# Neural-network predictions for real and hypothetical materials (not first-principles results)

Calculations on amorphous In-Zn-Sn-Al-O (cation ratio In:Zn:Sn:Al = 62:21:10:7) with ML-r2SCAN+rVV10 (remark: a learned potential made the glass) yield an energy of formation from the elements of -1.83 eV per atom. Calculations on SrSi(AsO$_4$)$_2$ (11$\bar{2}$) in C2/m, monoclinic with ML-r2SCAN yield an E$_{vac}$ − E$_{VBM}$ of 7.86 eV. Calculations on rhombohedral MoB$_2$(01$\bar{1}$2) deposited on orthorhombic Mg$_2$SiO$_4$(100) with ML-r2SCAN+rVV10 (remark: this method failed a lab check) yield a work of interfacial separation of 1.45 J/m². With ML-RPBE, we obtain for Li$_2$BiS$_3$ (001) in Immm, orthorhombic a COOH adsorption energy (RPBE) of -0.01 eV. With ML-HSE06, we obtain for the point defect In$_{Cd}$ in ordered CdTe$_{0.25}$Se$_{0.75}$ in Pmm2, orthorhombic (remark: further charges may be stable) a (+/0) charge transition level above the VBM of 1.29 eV. Calculations on Mg$_2$In$_2$Te$_5$ in P$\bar{3}$m1, trigonal with ML-r2SCAN (remark: without LO-TO splitting) yield an ω$_{max}$(Γ) of 246 1/cm. Calculations on amorphous Fe67Ta23B10 with ML-r2SCAN (remark: a learned potential made the glass; the modulus is about 15% above a fully relaxed glass's) yield a modulus of elasticity in tension of 158 GPa. With ML-r2SCAN with HSE06's shift, we obtain for amorphous zinc-arsenic-tellurium-selenium (57 at.% Zn, 9 at.% As, 23 at.% Te and 11 at.% Se) (remark: a learned potential made the glass; this method failed a lab check) a predicted Tauc gap energy E$_T$ of 1.57 eV. With ML-r2SCAN, we obtain for Y$_5$Ru$_4$Si$_{14}$ in P2$_1$/c, monoclinic a bulk modulus B of 130 GPa. Calculations on Ra$_4$Ti$_4$Bi$_5$O$_{21}$ in R3m, rhombohedral with ML-HSE06 yield a predicted E$_{gap}$ of 0.03 eV. Calculations on an amorphous SiO$_2$/HfO$_2$ stack with an oxide layer whose cations are 75% molybdenum and 25% zirconium with ML-r2SCAN (remark: a learned potential made the glass; this method failed a lab check; the HfO2 is largely crystalline) yield a Vth change of -0.212 V. With ML-r2SCAN+rVV10 with HSE06 band edges, we obtain for a ZrTe$_2$ contact to single-layer Bi$_2$Te$_3$ (remark: this method failed a lab check) a φ$_{Bn}$ of -0.07 eV. Calculations on the point defect V$_{O}$ in BaZn(PtO$_3$)F$_2$ in P6$_3$/m, hexagonal with ML-r2SCAN with HSE06 band edges (remark: further charges may be stable) yield an acceptor ionization energy (0/-) of 2.94 eV. With ML-r2SCAN, we obtain for the (001) surface of CsCO2F in P21/m an E$_{surf}$ of 0.12 J/m². With ML-r2SCAN, we obtain for LaOs$_2$/GaAs(100) an interfacial energy σ of -1.25 J/m². Calculations on K$_3$PS$_3$ (110) in P2$_1$3, cubic (from the bulk band edges) with ML-r2SCAN+rVV10 yield an E$_{vac}$ − E$_{VBM}$ of 4.42 eV.